amorphous SiO2/HfO2 interface modified by an oxide layer of 75 at.% Sn and 25 at.% Dy on a cation basis by ML-r2SCAN (remark: a learned potential made the glass; this method failed a lab check; the HfO2 is largely crystalline) => threshold voltage shift -0.10 V
CuP2O6 (space group C2/m, No. 12) by ML-r2SCAN (remark: without LO-TO splitting) => ω_max(Γ) 1231 cm-1
K2GeSe3 (space group P-1, No. 2) by ML-r2SCAN => εs 8
K3Y3PaS8 (space group R-3m) by ML-r²SCAN+rVV10 => G-modulus 26 GPa
Li3Mg4NbTe7O (space group Cm, No. 8) by ML-HSE06 => electronic dielectric constant 5.8
Na3Sr2NbS6 (space group C2/m, No. 12) by ML-r²SCAN+rVV10 => electron effective mass m* 1.3 m₀
tetragonal strontium tungstate (101)/cubic chromium nitride (100) heterostructure by ML-r²SCAN+rVV10 with HSE06 band edges => valence band lineup (SrWO4 measured from CrN) -3.5 eV
Ca3Pt2Ge3 (space group Cmcm) by ML-r2SCAN => intraband plasma frequency 3.5 eV